Estimates for ideal, clean interfaces

a film of TaSi$_{2}$(10-11) on V$_{3}$Sn(100) was studied in ML-predicted r2SCAN+rVV10, where its work of separation equals 4.05 J/m². Within ML-predicted r2SCAN+rVV10, R-3m Y2C(0001) on R-3m GeSb2Te4(0001) (remark: this method failed a lab check: work of separation) is found to have a work of separation of 1.97 J/m². Within ML-predicted r2SCAN+rVV10, a film of Ta$_{2}$C(01-11) on ScSe(100) is found to have a work of separation of 1.64 J/m². a film of CaF$_{2}$(110) on B$_{6}$As(10-11) was studied in ML-predicted r2SCAN+rVV10, where its work of separation equals 0.36 J/m². Within ML-predicted r2SCAN+rVV10, a film of BaZnO$_{2}$(01-12) on cubic GeTe(100) is found to have a work of separation of 1.18 J/m². the K(110)–WO$_{2}$(100) interface was studied in ML-predicted r2SCAN+rVV10 (remark: this method has passed no lab check, and failed one on pairs that react), where its work of separation equals 0.83 J/m². the Ta(110)–TiSi(210) interface was studied in ML-predicted r2SCAN+rVV10 (remark: this method has passed no lab check, and failed one on pairs that react), where its work of separation equals 4 J/m². Within ML-predicted r2SCAN+rVV10, R-3m B13C2(0001) on Pnma SrCaGe(001) (remark: this method failed a lab check: work of separation) is found to have a work of separation of 1.91 J/m². a film of TiTc(100) on KrF$_{2}$(101) was studied in ML-predicted r2SCAN+rVV10 (remark: this method failed a lab check: work of separation), where its work of separation equals 7.13 J/m². Within ML-predicted r2SCAN+rVV10, a film of OsSb$_{2}$(010) on AlSb(110) is found to have a work of separation of 1.4 J/m². Within ML-predicted r2SCAN+rVV10, a film of BaTiF$_{6}$(10-10) on RbHoO$_{2}$(10-14) is found to have a work of separation of 0.59 J/m². a film of cubic C(100) on PbF$_{2}$(111) was studied in ML-predicted r2SCAN+rVV10, where its work of separation equals 0.88 J/m². a film of Nb$_{3}$Ge(111) on Al(111) was studied in ML-predicted r2SCAN+rVV10, where its work of separation equals 3.33 J/m². P21/c Co2Al9(001) on P-3m1 TiSe2(0001) was studied in ML-predicted r2SCAN+rVV10, where its work of separation equals 1.11 J/m². Within ML-predicted r2SCAN+rVV10, a film of TiN(100) on Sr$_{4}$As$_{2}$O(001) (remark: this method failed a lab check: work of separation) is found to have a work of separation of 0.69 J/m². Within ML-predicted r2SCAN+rVV10, a film of HfGeO$_{4}$(001) on ZnO$_{2}$H$_{2}$(101) is found to have a work of separation of 1.08 J/m². a film of TaC(100) on LaPb$_{3}$(110) was studied in ML-predicted r2SCAN+rVV10, where its work of separation equals 1.33 J/m². Within ML-predicted r2SCAN+rVV10, a film of Mn$_{3}$Ga(001) on LaRu$_{2}$(100) is found to have a work of separation of 3.58 J/m². a film of W$_{2}$C(101) on InSe(0001) (P6$_{3}$/mmc) was studied in ML-predicted r2SCAN+rVV10 (remark: this method failed a lab check: work of separation), where its work of separation equals 1.71 J/m². a film of CrB$_{4}$(001) on Bi$_{2}$O$_{2}$Te(112) was studied in ML-predicted r2SCAN+rVV10 (remark: this method failed a lab check: work of separation), where its work of separation equals 1.34 J/m². Within ML-predicted r2SCAN+rVV10, a film of InS(010) on RbDyS$_{2}$(0001) is found to have a work of separation of 0.35 J/m². Within ML-predicted r2SCAN+rVV10, a film of W$_{2}$C(111) on Ir(111) is found to have a work of separation of 5.08 J/m². Within ML-predicted r2SCAN+rVV10, a film of Co$_{2}$MnGe(110) on RuIn$_{3}$(101) (remark: this method failed a lab check: work of separation) is found to have a work of separation of 2.71 J/m². Within ML-predicted r2SCAN+rVV10, a film of Ti$_{5}$Al$_{2}$C$_{3}$(0001) on hexagonal CdS(10-10) (remark: this method failed a lab check: work of separation) is found to have a work of separation of 2.48 J/m². Within ML-predicted r2SCAN+rVV10, a film of hexagonal Co(10-11) on Cs$_{2}$P$_{3}$(001) (remark: this method failed a lab check: work of separation) is found to have a work of separation of 0.38 J/m². a film of RhSi(110) on cubic GaN(110) was studied in ML-predicted r2SCAN+rVV10 (remark: this method failed a lab check: work of separation), where its work of separation equals 2.87 J/m². Within ML-predicted r2SCAN+rVV10, a film of CaCd$_{2}$Sb$_{2}$(01-11) on NdAlO$_{3}$(10-14) is found to have a work of separation of 0.65 J/m². Within ML-predicted r2SCAN+rVV10, a film of MgAl$_{2}$O$_{4}$(100) on Co$_{3}$O$_{4}$(100) is found to have a work of separation of 5.03 J/m². a film of ScSi(111) on δ-NbN(100) was studied in ML-predicted r2SCAN+rVV10, where its work of separation equals 2.17 J/m². Within ML-predicted r2SCAN+rVV10, a film of VFeSb(110) on BiTaO$_{4}$(010) is found to have a work of separation of 0.57 J/m². Within ML-predicted r2SCAN+rVV10, the Ni(001)–Li$_{3}$PO$_{4}$(010) interface (remark: this method failed a lab check: a work of adhesion's change between two substrates) is found to have a work of separation of 0.91 J/m². Within ML-predicted r2SCAN+rVV10, P63/mmc Er(10-10) on C2/m Gd3BiO3(001) (remark: this method failed a lab check: work of separation) is found to have a work of separation of 2.16 J/m².